Machine-learning estimates, not calculations

Crystal  Space group  Case  Functional  Remark  Result
Hf1 O4 Zr1  Pc, monoclinic  substitutional Be on the Zr site complexed with substitutional Ta on the Hf site, chemically ordered alloy  ML-predicted HSE06  -  binding energy for neutral defects (energy released on pairing) 3.92 eV
CuAu-type InGaAs2  -  substitutional C on the In site complexed with substitutional Re on the Ga site, chemically ordered alloy  ML-estimated HSE06  shallow levels aren't counted  (+2/+1) CTL above the VBM 0.19 eV
hcp Co  -  V_Co-mediated H_Co diffusion  surrogate r2SCAN  -  migration barrier 0.65 eV
As1 Ga1  -  substitutional B on the Ga site complexed with substitutional Cd on the Ga site  ML-predicted HSE06  -  binding energy for neutral defects (energy released on pairing) 0.11 eV
monoclinic HfO2  P21/c  K on Hf's site next to a vacancy of O  ML-HSE06  -  binding energy for (K_Hf–V_O)^-3 from K_Hf^-3 + V_O^0 (energy released on pairing) 0.72 eV
zircon-type HfSiO4  -  substitutional Ba on the Si site complexed with substitutional La on the Hf site  ML-predicted HSE06  -  binding energy for (Ba_Si–La_Hf)^-3 from Ba_Si^-2 + La_Hf^-1 (energy released on pairing) -0.37 eV
rutile GeO2  -  substitutional As on the Ge site complexed with substitutional B on the Ge site  surrogate HSE06  shallow levels aren't counted  (+1/0) CTL above the VBM 0.27 eV
4H-SiC  -  substitutional Cl on the C site complexed with substitutional Ti on the C site  estimated HSE06  shallow levels aren't counted  (0/−1) CTL above the VBM 2.83 eV
Al1 N1  -  substitutional Si on the Al site complexed with an interstitial Mn atom  surrogate HSE06  shallow levels aren't counted  (+2/+1) CTL above the VBM 2.58 eV
romarchite (SnO)  -  substitutional Be on the Sn site complexed with substitutional Cu on the Sn site  estimated HSE06  -  binding energy for (Be_Sn–Cu_Sn)^0 from Be_Sn^0 + Cu_Sn^0 (energy released on pairing) 0.34 eV
bixbyite Y2O3  -  interstitial vanadium diffusion, q=0  ML-predicted r2SCAN  -  migration barrier 1.24 eV
β-Ga2O3  C2/m  In on Ga's site next to W on Ga's site  surrogate HSE06  -  binding energy for (In_Ga–W_Ga)^0 from In_Ga^0 + W_Ga^0 (energy released on pairing) -0.01 eV
hexagonal La2O3  P-3m1  Se on O's site next to a vacancy of O  ML-predicted HSE06  shallow levels aren't counted  (+6/+4) CTL above the VBM 0.62 eV
garnet Y3Al5O12  -  interstitial Cr (Cr_i) diffusion, q=+2  ML-predicted HSE06  -  migration barrier 0.91 eV
O1 Zn1  -  interstitial C (C_i) diffusion, q=0  ML-estimated HSE06  -  migration barrier 1.98 eV
β-Si3N4  -  substitutional Zr on the Si site complexed with an interstitial H atom  estimated HSE06  shallow levels aren't counted  (−1/−2) CTL above the VBM 5.16 eV
Ge  -  Pd at a substitutional site complexed with Sb at a substitutional site  estimated HSE06  -  binding energy for (Pd_Ge–Sb_Ge)^+1 from Pd_Ge^0 + Sb_Ge^+1 (energy released on pairing) 0.27 eV
alpha-Al2O3  R-3c  C on O's site next to Sn on Al's site  surrogate HSE06  shallow levels aren't counted  (+1/0) CTL above the VBM 2.84 eV
monoclinic ZrO2  P21/c, monoclinic  substitutional W on the Zr site complexed with an interstitial Cu atom  ML-predicted HSE06  -  binding energy for (W_Zr–Cu_i)^+1 from W_Zr^0 + Cu_i^+1 (energy released on pairing) 0.42 eV
Si  -  Bi at a substitutional site complexed with an interstitial Co atom  ML-predicted HSE06  -  binding energy for (Bi_Si–Co_i)^0 from Bi_Si^0 + Co_i^0 (energy released on pairing) 0.24 eV
Cu2 O1  Pn-3m, cubic  substitutional Fe on the Cu site complexed with substitutional Mg on the Cu site  estimated HSE06  -  binding energy for (Fe_Cu–Mg_Cu)^+2 from Fe_Cu^+1 + Mg_Cu^+1 (energy released on pairing) -0.19 eV
2H-WSe2  -  substitutional Ta on the W site complexed with an interstitial Cu atom  estimated HSE06  -  binding energy for neutral defects (energy released on pairing) 1.8 eV
Ga1 N1  -  substitutional S on the N site complexed with an interstitial Ni atom  ML-estimated HSE06  shallow levels aren't counted  (+2/+1) CTL above the VBM 1.21 eV
2H-MoS2  -  substitutional Sn on the Mo site complexed with substitutional Sn on the Mo site  ML-predicted HSE06  shallow levels aren't counted  (−2/−3) CTL above the VBM 1.2 eV